# Predictions of a model fitted to DFT

Calculations on trigonal SMn2As2 (space group P-3m1, #164) with ML-r2SCAN meta-GGA yield a rigidity modulus of 20.9 GPa.

Calculations on Mg3SrY8Mn4O20 (space group Pm) with ML-r2SCAN meta-GGA yield a formation energy from the elements of -3.20 eV/atom.

With ML-r2SCAN meta-GGA, we obtain for monoclinic Cu2IrGa (space group Cc, #9) a bulk resistivity at room temperature of 13.2 micro-ohm cm.

With ML-r²SCAN with HSE06 band edges, we obtain for LaGa2 on an AlSb(001) substrate (remark: this method failed a lab check) a ΦBn of 0.65 eV.

With ML-r²SCAN+rVV10, we obtain for monoclinic AsOCl(20-3) (space group P2_1/c, #14) a γ_surf of 0.17 J/m².

Calculations on the RbN3(112)/tetragonal BaTiO3(100) heterointerface with ML-r²SCAN+rVV10 with HSE06 band edges yield a band offset VBM(film) − VBM(substrate) of 0.24 eV.

With ML-r²SCAN+rVV10, we obtain for In(110) on top of Ta(110), coincidence cell 4 (remark: this method failed a lab check) a work per unit area to separate the interface into two free surfaces of 2.75 J/m².

Calculations on rhombohedral HfSc6AlNi16(10-14) (space group R3m, #160) with ML-r2SCAN meta-GGA yield a work function of 3.71 eV.

With ML-r2SCAN meta-GGA, we obtain for tetragonal WMo2Tc3Pd(001) (space group P4/nmm, #129) a γ_surf of 1.78 J/m².

Calculations on tetragonal Er5Ti2GeTe3S4 (space group P4/mmm, #123) with ML-r²SCAN+rVV10 yield a formation energy from the elements of -1.74 eV/atom.

Calculations on orthorhombic Sc2Co2GeC (space group Immm, #71) with ML-r2SCAN meta-GGA yield a rigidity modulus of 64 GPa.

With ML-HSE06 + spin-orbit coupling, we obtain for the interface of In0.125Al0.875N with Al0.25Ga0.75N on a (0001) Al0.1875Ga0.8125N substrate (remark: this method failed a lab check) a band offset VBM(first layer) − VBM(second layer) of -0.28 eV.

With ML-r2SCAN meta-GGA, we obtain for tetragonal La2Co3ZnSi4 (space group P-4m2, #115) a plasma frequency ωp of 2.98 eV.

With ML-HSE06 + spin-orbit coupling, we obtain for GaAs0.625P0.375/In0.25Al0.375Ga0.375P on GaAs(001) (remark: this method failed a lab check) a band offset CBM(second layer) − CBM(first layer) of -0.12 eV.

With ML-RPBE, we obtain for rhombohedral Cu3Ti3S8(0001) (space group R-3m, #166) an Ead of H using RPBE of -0.10 eV.

With ML-r2SCAN meta-GGA, we obtain for tetragonal ZrPd6Al (space group P4/mmm, #123) a plasma frequency ωp of 3.67 eV.